Neural-network predictions for materials that may not exist.

formula  symmetry  functional  remark  result
amorphous Ga53Te47  -  ML-r2SCAN with HSE06's shift  a learned potential made the glass; this method failed a lab check  predicted Tauc band gap 0.99 eV
CrZr31N32  Pm-3m  ML-DFT-r2SCAN  -  enthalpy of formation -1.90 eV atom⁻¹